Surrogate-model predictions

{"formula": "HfB2(11-20) (P6/mmm)/HfO2(10-1) (P21/c) interface", "xc": "estimated r2SCAN+rVV10", "remark": "this method failed a lab check: work of separation", "W_sep [J m-2]": 2.94}
{"formula": "MnIr(110) (P4/mmm)/Cu2SnTe3(101) (Imm2) interface", "xc": "estimated r2SCAN+rVV10", "W_sep [J m-2]": 2.33}
{"formula": "LaSe(100) (Fm-3m)/CaTi2O4(001) (Cmcm) interface", "xc": "estimated r2SCAN+rVV10", "W_sep [J m-2]": 1.08}
{"formula": "ZrB2(0001) (P6/mmm)/Ag(111) (Fm-3m) interface", "xc": "estimated r2SCAN+rVV10", "W_sep [J m-2]": 3.07}
{"formula": "TiSi2(010) (Cmcm)/Au(100) (Fm-3m) interface", "xc": "estimated r2SCAN+rVV10", "W_sep [J m-2]": 2.95}
{"formula": "YbSi2(10-11) (P6/mmm)/FeAs2(001) (Pnnm) interface", "xc": "estimated r2SCAN+rVV10", "remark": "this method failed a lab check: work of separation", "W_sep [J m-2]": 2}
{"formula": "Y(0001)/CrB-structured YSi(010) interface", "xc": "estimated r2SCAN+rVV10", "remark": "this method has passed no lab check, and failed one on pairs that react", "W_sep [J m-2]": 1.87}
{"formula": "La(111) (Fm-3m)/Cu6Sn5(100) (C2/c) interface", "xc": "estimated r2SCAN+rVV10", "W_sep [J m-2]": 2.3}
{"formula": "Al3Sc(111)/V-terminated aluminium diboride-structured VB2(0001) interface", "xc": "estimated r2SCAN+rVV10", "remark": "this method has passed no lab check, and failed one on pairs that react", "W_sep [J m-2]": 4.12}
{"formula": "P6/mmm YSi2(11-20) on Pm-3m ZrRh3(110)", "xc": "estimated r2SCAN+rVV10", "W_sep [J m-2]": 4.21}
{"formula": "V(100) (Im-3m)/BaTiO3(100) (Amm2) interface", "xc": "estimated r2SCAN+rVV10", "remark": "this method failed a lab check: work of separation", "W_sep [J m-2]": 3.2}
{"formula": "Im-3m Na(110) on I4/mmm NbGa3(101)", "xc": "estimated r2SCAN+rVV10", "W_sep [J m-2]": 1.41}
{"formula": "YGa2(10-11) (P6/mmm)/Sc2C(01-11) (P-3m1) interface", "xc": "estimated r2SCAN+rVV10", "W_sep [J m-2]": 2}
{"formula": "I4/mmm Pt2Si(112) on Fm-3m Rh(100)", "xc": "estimated r2SCAN+rVV10", "W_sep [J m-2]": 4.06}
{"formula": "ScAl3(110) (Pm-3m)/HfO2(110) (Fm-3m) interface", "xc": "estimated r2SCAN+rVV10", "remark": "this method failed a lab check: work of separation", "W_sep [J m-2]": 1.73}
{"formula": "P4/mmm TaRu(110) on Fm-3m SrSe(100)", "xc": "estimated r2SCAN+rVV10", "remark": "this method failed a lab check: work of separation", "W_sep [J m-2]": 1.43}
{"formula": "Fe3O4(110) (Fd-3m)/LaYO3(100) (Pnma) interface", "xc": "estimated r2SCAN+rVV10", "remark": "this method failed a lab check: work of separation", "W_sep [J m-2]": 1.75}
{"formula": "Pbam Ti9Se2(100) on R-3m Sr2NI(0001)", "xc": "estimated r2SCAN+rVV10", "remark": "this method failed a lab check: work of separation", "W_sep [J m-2]": 0.75}
{"formula": "Zr(0001)/Sr-terminated orthorhombic perovskite-structured SrSnO3(010) interface", "xc": "estimated r2SCAN+rVV10", "remark": "this method failed a lab check: a work of adhesion's change between two substrates", "W_sep [J m-2]": 1.89}
{"formula": "Ir(111) (Fm-3m)/NbTe2(10-1) (C2/m) interface", "xc": "estimated r2SCAN+rVV10", "W_sep [J m-2]": 1.74}
{"formula": "Pm-3m VIr3(111) on I4/mmm MoSi2(110)", "xc": "estimated r2SCAN+rVV10", "W_sep [J m-2]": 5.03}
{"formula": "Pm-3m YPt3(111) on Ibam SiSe2(100)", "xc": "estimated r2SCAN+rVV10", "remark": "this method failed a lab check: work of separation", "W_sep [J m-2]": 0.66}
{"formula": "P4/mmm NbRu(110) on I-42d CaGeN2(001)", "xc": "estimated r2SCAN+rVV10", "remark": "this method failed a lab check: work of separation", "W_sep [J m-2]": 3.34}
{"formula": "ZnSe(100) (F-43m)/KMgF3(100) (Pm-3m) interface", "xc": "estimated r2SCAN+rVV10", "W_sep [J m-2]": 0.61}
{"formula": "WB2(0001) (P63/mmc)/AlN(10-10) (P63mc) interface", "xc": "estimated r2SCAN+rVV10", "remark": "this method failed a lab check: work of separation", "W_sep [J m-2]": 3.65}
{"formula": "Pm-3m TiRe(100) on Pnma Nb2C(100)", "xc": "estimated r2SCAN+rVV10", "W_sep [J m-2]": 5.62}
{"formula": "BaAg5(10-10) (P6/mmm)/Ba2ZrO4(110) (I4/mmm) interface", "xc": "estimated r2SCAN+rVV10", "remark": "this method failed a lab check: work of separation", "W_sep [J m-2]": 0.89}
{"formula": "V3Sb(100) (Pm-3n)/ZrB2(10-11) (P6/mmm) interface", "xc": "estimated r2SCAN+rVV10", "W_sep [J m-2]": 3.67}
{"formula": "SrGa4(101) (I4/mmm)/TaN(11-20) (P-62m) interface", "xc": "estimated r2SCAN+rVV10", "W_sep [J m-2]": 1.46}
{"formula": "Mo2C(010) (Pbcn)/LiO(0001) (P63/mmc) interface", "xc": "estimated r2SCAN+rVV10", "remark": "this method failed a lab check: work of separation", "W_sep [J m-2]": 3.23}
{"formula": "WSi2(101) (I4/mmm)/IrF3(0001) (R-3c) interface", "xc": "estimated r2SCAN+rVV10", "remark": "this method failed a lab check: work of separation", "W_sep [J m-2]": 3.53}
{"formula": "P4/nmm PaAs2(001) on P63mc PbI2(0001)", "xc": "estimated r2SCAN+rVV10", "remark": "this method failed a lab check: work of separation", "W_sep [J m-2]": 0.33}